## Ba3Sr2Ca4Mg3Si6O24 [P3]
ML-HSE06 results
predicted band gap: 6.70 eV

## ML BiOCl/Au(100) interface
ML-r2SCAN+rVV10 results
unrelaxed work of separation: 0.40 J/m²

## PbYAgTe3 [Pnma]
ML-HSE06 results
electronic permittivity: 11.0

## Er$_2$VAgS$_5$ [P2$_1$, No. 4], neutral erbium-site vacancy, Er-rich
ML-r2SCAN+rVV10 results
formation energy: 6.78 eV

## PbRu–amorphous HfO$_2$ interface
ML-r²SCAN results
remark: a learned potential made the glass; this method failed a lab check
effective work function: 4.19 eV

## LaSc0.5In0.5O3/Sr0.5Pb0.5ZrO3 on Sr0.5Ca0.5SnO3(001)
an ML model of a dielectric-dependent hybrid + spin-orbit coupling results
remark: this method failed a lab check
electron barrier from the first layer into the second: -1.52 eV

## CuNiAsSe$_3$ [P2$_1$2$_1$2$_1$, No. 19], nickel antisite on the copper site
ML-HSE06 results
remark: further charges may be stable
transition level above valence band (+1/0): 0.48 eV

## InAs/CdS$_{0.5625}$Te$_{0.4375}$ heterostructure, strained to InAs (110)
ML-HSE06 + spin-orbit coupling results
remark: this method failed a lab check
hole barrier from the first layer into the second: 0.49 eV

## amorphous Sr$_{0.8}$Nb$_{0.2}$O$_{1.3}$/ML MoSe$_2$ insulator-semiconductor interface
ML-r2SCAN with hybrid band edges results
remark: a learned potential made the glass; this method failed a lab check
electron barrier: 2.94 eV

## HfH$_2$ deposited on H-terminated diamond(110)
ML-r2SCAN with HSE06 band edges results
remark: this method failed a lab check
electron barrier: 4.88 eV

## SrYZnSbSe6 [P-4m2]
ML-r2SCAN+rVV10 results
hole mass: 0.87 m_e

## Hg2CdZnS4 [I-4], carriers: both
ML-HSE06 with spin-orbit coupling where it matters, over all directions results
electron effective mass: 0.119 electron masses

## cubic ZnTe(111)B on a rhombohedral Zn$_2$SiO$_4$(21$\bar{3}$1) substrate, fit 3
ML-r2SCAN+rVV10 with HSE06 band edges results
valence offset (film less substrate): 2.64 eV

## Os$_3$Ta–amorphous Al$_2$O$_3$ interface, with 2 O/nm² at the interface
ML-r²SCAN results
remark: a learned potential made the glass
unrelaxed work of separation: 2.22 J/m²

## VIrSi [Pnma, No. 62], neutral vanadium-site vacancy, V-rich
ML-r²SCAN results
formation energy: 2.56 eV

## amorphous Ge18Se58S24
an ML model of a learned potential results
density: 3.48 g/cm³

## (0001)-oriented BaTiAs$_2$O$_8$ surface [P$\bar{3}$m1, No. 164], from the bulk band edges
ML-HSE06 results
ionization energy: 6.23 eV

## cubic HoRh(100) deposited on orthorhombic CaNb$_2$O$_6$(010)
ML-r2SCAN+rVV10 with HSE06 band edges results
remark: this method failed a lab check; 4f levels left out
electron barrier: 0.75 eV

## Pd [P6/mmm, No. 191], Ge at infinite dilution
ML-r²SCAN results
heat of solution from its element: -1.43 eV

## Rb2MgSnS4 [I-4]
ML-r²SCAN results
electronic permittivity by r2SCAN: 3.82

## orthorhombic Zn$_2$SnO$_4$(001) [spinel (100)] on an orthorhombic Bi$_2$TeO$_6$(010) substrate
ML-r2SCAN+rVV10 with HSE06 band edges results
valence offset (film less substrate): 0.27 eV

## film of Pt(111) on MgO(110)
ML-r2SCAN+rVV10 results
remark: this method failed a lab check
work of separation: 2.04 J/m²

## Ti$_{11}$Ga$_6$C$_2$ [P$\bar{3}$m1, No. 164]
ML-r²SCAN results
bulk modulus: 134 GPa

## amorphous Hf50Al50 oxynitride with 9% N
ML-r2SCAN with HSE06's shift results
remark: a learned potential made the glass; this method failed a lab check
predicted Tauc gap: 4.77 eV